Machine-learning estimates, not calculations

rhombohedral Y2C(10-14) on a cubic InAs(110) substrate; ML-estimated r²SCAN+rVV10 (remark: this method failed a lab check: work of separation); work of separation: 1.57 J/m²
hexagonal Ti5Si3(0001) on a cubic Cs2PbCl6(111) substrate; ML-estimated r²SCAN+rVV10 (remark: this method failed a lab check: work of separation); work of separation: 2.4 J/m²
Fm-3m YSe(100) on P63/mmc Zn(0001); ML-estimated r²SCAN+rVV10; work of separation: 1.17 J/m²
cubic YPt3(100) on a cubic YSe(100) substrate; ML-estimated r²SCAN+rVV10; work of separation: 3.35 J/m²
RuAl(110) on Ga2O3(010) (β-gallia structure); ML-estimated r²SCAN+rVV10 (remark: this method failed a lab check: a work of adhesion's change between two substrates); work of separation: 2.39 J/m²
P4/mbm Hf3Si2(100) on P42/nmc HgI2(001); ML-estimated r²SCAN+rVV10 (remark: this method failed a lab check: work of separation); work of separation: 2.01 J/m²
fluorite ThO2(111) on a trigonal SrZn2P2(0001) substrate; ML-estimated r²SCAN+rVV10; work of separation: 1.64 J/m²
WC-type ZrTe(10-10) on a B2 ErMg(110) substrate; ML-estimated r²SCAN+rVV10; work of separation: 1.66 J/m²
marcasite-type NiSb2(010) on a L21 Co2FeAl(111) substrate; ML-estimated r²SCAN+rVV10; work of separation: 3.05 J/m²
P213 RhSi(100) on I41md NbAs(101); ML-estimated r²SCAN+rVV10; work of separation: 2.48 J/m²
P6/mmm NbAu2(10-10) on F-43m GaN(111)B; ML-estimated r²SCAN+rVV10 (remark: this method failed a lab check: work of separation); work of separation: 4.07 J/m²
cubic Mo3Si(110) on a tetragonal PtS(101) substrate; ML-estimated r²SCAN+rVV10 (remark: this method failed a lab check: work of separation); work of separation: 3.03 J/m²